Neural-network predictions for real and hypothetical materials:

ML-r2SCAN run on crystalline OsW on amorphous ZrO2 with 7 O/nm² between them (remark: a learned potential made the glass; this method failed a lab check) finished: effective workfunction Φ_eff = 4.9 eV
ML-r2SCAN run on tetragonal Ge1 H1 Ru1 Y1 in No. 129 finished: formation energy per atom = -0.8 eV atom⁻¹
ML-r2SCAN run on Mg2Sc2Sb4Rh6Au3 in R3m finished: estimated band gap = 0.0 eV
ML-r2SCAN+rVV10 with HSE06 band edges run on Fm-3m Ir(100) on P63mc AlN(11-20), fit 3 (remark: this method failed a lab check) finished: Schottky barrier to the conduction band = 3.2 eV
ML-HSE06 with spin–orbit coupling run on In0.1875Al0.125Ga0.6875As/Al0.375Ga0.625As0.9375Sb0.0625 on GaAs(001) (remark: this method failed a lab check) finished: conduction-band edge of Al₀.₃₇₅Ga₀.₆₂₅As₀.₉₃₇₅Sb₀.₀₆₂₅ above that of In₀.₁₈₇₅Al₀.₁₂₅Ga₀.₆₈₇₅As = 0.4 eV
ML-HSE06 run on orthorhombic Li2 Sn1 Te3 in No. 36 finished: estimated band gap = 1.7 eV
an ML model of a dielectric-dependent hybrid with spin–orbit coupling run on PbTiO₃/CaTiO₃ heterojunction, coherently strained to (001)-oriented K₀.₅Ag₀.₅NbO₃ (remark: this method failed a lab check) finished: valence-band edge of PbTiO₃ above that of CaTiO₃ = 1.1 eV
ML-r2SCAN run on Au4SiSb in P-1, (1-10) surface finished: surface energy γ = 0.5 J/m^2